At the ML-DFT-r2SCAN level, an isolated Ba impurity in body-centered cubic Ge in Im-3m shows a solution energy relative to the elemental solute of 1.5 eV. At the ML-DFT-r2SCAN level, CrZn4Ru7 in Fmmm shows an estimated E_g of 0.0 eV. According to ML-DFT-r2SCAN, CoMn2Ti in F-43m has an unscreened plasma frequency of 2.9 eV. At the ML-r2SCAN+rVV10 with HSE06 band edges level, a film of cubic RuAl (110) on tetragonal AlGaAs2 (100) [zincblende (110)] (remark: this method failed a lab check) shows a barrier height Φ_Bn of 0.7 eV. At the ML-DFT-r2SCAN level, the AuCsS(1 0 1) surface in P42/nmc shows an E_surf of 0.2 J/m^2. According to ML-DFT-HSE06, NiSe6O13 in R-3 has an electronic dielectric constant of 3.9. At the ML-r2SCAN+rVV10 level, a hexagonal TaS2 (0001)/tetragonal BaTe2 (101) stack (remark: this method failed a lab check) shows a work per unit area to separate the interface into two free surfaces of 0.6 J/m^2. At the ML-DFT-r2SCAN level, Au12Pd9Ta3Ca4Sr2 in Cmce shows an unscreened plasma frequency of 2.7 eV. According to ML-DFT-r2SCAN, the Cd11Cu(2 1 0) surface in I41/amd has a vacuum work function of 4.0 eV. At the ML-r2SCAN+rVV10 level, TaMn7Sb29MoRh21 in P2/m shows a modulus of rigidity of 60 GPa. At the ML-r2SCAN+rVV10 with HSE06 band edges level, a Nb (110) coating on rock salt-structured ScN (001) shows a barrier height Φ_Bn of -0.4 eV. At the ML-r2SCAN+rVV10 with HSE06 band edges level, a film of cubic ZrRu (100) on monoclinic As2Te3 (100) (remark: this method failed a lab check) shows a barrier height Φ_Bn of 0.2 eV. According to ML-DFT-r2SCAN, a dilute Zn solute in Cu in Fm-3m has a solution energy relative to the elemental solute of -0.3 eV. At the ML-DFT-r2SCAN level, Co3Zr on top of a-HfSiO4, with 7 interfacial O atoms per nm² (remark: a learned potential made the glass; this method failed a lab check) shows an EWF of 4.5 eV. At the ML-r2SCANh level, LaLi3As2 in P-3m1 shows an estimated E_g of 1.1 eV. At the ML-DFT-r2SCAN level, RbYC2S6 in P-1 shows a hole effective mass of 2.1 mₑ. According to ML-r2SCAN+rVV10, amorphous Ag8Nb13Se79 (remark: a learned potential made the glass) has an elastic modulus (E) of 21 GPa. According to ML-HSE06 + SOC, the In0.9375Al0.0625Sb/ZnTe interface (substrate: InSb(001)) (remark: this method failed a lab check) has a conduction band offset ΔE_c (positive if lower in In0.9375Al0.0625Sb) of 0.7 eV. At the ML-DFT-r2SCAN level, ScMgNaTeO6 in R3m shows an estimated E_g of 3.5 eV. According to ML-r2SCAN+U, AlMnSr2O5 in P-1 (remark: without LO-TO splitting) has a top zone-centre optical mode of 816 cm-1. According to ML-DFT-r2SCAN, Sc2PbO4 in Ama2 has an estimated E_g of 3.3 eV. According to ML-r2SCAN+rVV10, RhAgK2Cl6 in P-3m1 has an electron effective mass of 1.4 mₑ. According to ML-r2SCAN with hybrid band edges, an a-Al0.6Ta0.4O1.38N0.35/GaN stack (remark: a learned potential made the glass; this method failed a lab check) has a ΔE_c (barrier for electrons) of 1.5 eV. At the ML-DFT-r2SCAN level, Ga9Co2Eu in P4/mmm shows an estimated E_g of 0.0 eV.